Rough figures, taken from calculations and perturbed at random.

Approximate PBE0 | carbon substituting for nitrogen next to a vacancy on the nitrogen sublattice (C_N–V_N) in h-BN (P6₃/mmc) (remark: C_N–v_N(0) has rearranged away from the named sites; C_N–v_N(-1) has rearranged away from the named sites) | ε(0/-) − E_v | 4.71 eV
For phosphorus substituting for silicon next to the hydrogen interstitial (P_Si–Hᵢ) in Si₂N₂O (Cmc2₁), the ε(0/2-) − E_v expected from approximate hybrid DFT (HSE06) is about 4.91 eV.
Going by approximate hybrid DFT (HSE06), the ε(2+/+) − E_v for fluorine substituting for carbon next to phosphorus substituting for silicon (F_C–P_Si) in 4H-SiC (P6₃mc) should be 1.9 eV.
Applied to silicon substituting for zirconium next to silicon substituting for zirconium (Si_Zr–Si_Zr) in monoclinic ZrO₂ (P2₁/c), approximate DFT (r2SCAN) gives the ε(+/0) − E_v as -0.3 eV.
Using approximate hybrid DFT (HSE06), we find that the ε(2+/+) − E_v for magnesium substituting for aluminum next to a vacancy on the aluminum sublattice (Mg_Al–V_Al) in α-Al₂O₃ (R3̄c) (remark: Mg_Al–v_Al(+2) can rearrange into a lower defect; the host may rearrange around Mg_Al–v_Al(+2); Mg_Al–v_Al(+1) can rearrange into a lower defect; the host may rearrange around Mg_Al–v_Al(+1); Mg_Al–v_Al can rearrange into a lower defect) is about 0.80 eV.
